A fitted model's guesses (not calculations)

According to ML-r2SCAN, AsZr$_{6}$O$_{4}$ (Cmcm) has a total DOS at the Fermi energy of 0.429 per eV per atom. At the ML-r2SCAN level, Pt$_{2}$CuP (Cmcm) shows a total DOS at the Fermi energy of 0.261 per eV per atom. At the ML-r2SCAN level, La$_{4}$RuAu$_{3}$ (P4/mmm) shows a total DOS at the Fermi energy of 0.77 per eV per atom. According to ML-r2SCAN, YPd2Ga5 (Immm) has a total DOS at the Fermi energy of 0.288 per eV per atom. At the ML-r2SCAN level, Ti$_{2}$NiB$_{2}$ (P4/mbm) shows a total DOS at the Fermi energy of 0.524 per eV per atom. At the ML-r2SCAN level, SbZnO2 (Pmm2) shows a total DOS at the Fermi energy of 0.102 per eV per atom. According to ML-r2SCAN, YHfMn$_{3}$FeGe$_{4}$ (Pmm2) has a total DOS at the Fermi energy of 0.420 per eV per atom. At the ML-r2SCAN level, Re$_{3}$Ge$_{7}$ (Im$\bar{3}$m) shows a total DOS at the Fermi energy of 0.460 per eV per atom.